However they are worded, all statements below give machine-learned estimates of the named method's results, not calculations or measurements. Some random noise has been added.

The estimated HSE06 functional places the complex binding energy (positive = bound) for neutral pair from neutral constituents for a scandium–gallium defect pair (Sc<sub>i</sub>–Ga<sub>Ge</sub>) in zinc-blende SiGe (alloy in an ordered configuration) at 1.8 eV.
For the E_bind for neutral defects (positive means attraction) of a vacancy of Ge next to interstitial Ni in diamond-cubic Ge (Fd-3m), estimated HSE06 yields 2.84 eV.
Next is the SbSn3V cluster in diamond cubic silicon (remark: all defects neutral), where estimated HSE06 puts the overall binding energy at about 4.03 eV.
Entry for the Na-Co pair (Na_i–Co_Ge) in Ge: estimated HSE06 binding energy (positive if they attract) (between neutral defects) = 1.7 eV.
Next is the Ta_i defect trapped by a cluster of three N substituted next to a vacancy in α-germanium, where estimated HSE06 puts the trap binding energy (last interstitial only, all species neutral, positive if trapped) at 4.51 eV.
Entry for the complex formed when Cl at an interstitial site joins the vacancy-centred In3V cluster in Ge: estimated HSE06 attachment energy (one extra neutral interstitial joining a neutral cluster, positive if bound) = about 3.3 eV.
What does estimated HSE06 give for the binding energy (neutral pair from neutral constituents, isolated defects minus complex) of O on Ge's site next to interstitial Pd in diamond-cubic Ge (Fd-3m)? about 1.41 eV.
Here the interstitial-to-cluster binding energy for an interstitial Au atom trapped by a cluster of one Sb substituted next to a vacancy in α-germanium (remark: all defects neutral) is given by estimated HSE06 as 4.13 eV.
Here the pairing energy (energy cost of separating the pair) for neutral pair from neutral constituents for a Ba substitutional on Ge paired with an interstitial Cr atom in zinc-blende SiGe (F-43m, No. 216, ordered alloy structure) is given by estimated HSE06 as 2.8 eV.
Here the binding energy of the complex (neutral pair from neutral constituents, energy released on pairing) for Mn at a substitutional site next to an interstitial Sc atom in diamond cubic elemental silicon (Fd-3m) is given by estimated HSE06 as 2.4 eV.
Within estimated HSE06, the binding energy (positive if they attract) (between neutral defects) for interstitial Zn next to interstitial Zr in zinc-blende SiGe (F-43m, an ordered alloy) comes to about 1.1 eV.
For the Zn–Ta complex (Zn_Si–Taᵢ) in zinc-blende SiGe (No. 216, an ordered alloy), we find the estimated HSE06 Eb (isolated defects minus complex) for neutral defects to be 2.00 eV.
Method: estimated HSE06; property: binding energy E_b for neutral pair from neutral constituents (positive means attraction); structure: a N_Si-W_i pair in zinc-blende SiGe (an ordered alloy); value: 2.7 eV.
Estimated HSE06 association energy for neutral pair from neutral constituents (positive if bound) for In substituting for Si neighboring W substituting for Ge in zincblende Si0.5Ge0.5 (an ordered alloy): 0.8 eV.
System: strontium at a substitutional site adjacent to selenium at a substitutional site in α-germanium; functional: estimated HSE06; binding energy (neutral defects, energy cost of separating the pair): 2.43 eV.
We consider a defect pair of the Au interstitial and substitutional Nb in diamond cubic Si (Fd-3m), for which the estimated HSE06 binding energy (neutral pair from neutral constituents, energy cost of separating the pair) is 3.6 eV.
Estimated interstitial binding energy (relative to the existing neutral cluster and a distant neutral interstitial, positive if bound) for Ge containing one H atom in an interstitial position attached to the B3V cluster (estimated HSE06): 2.9 eV.
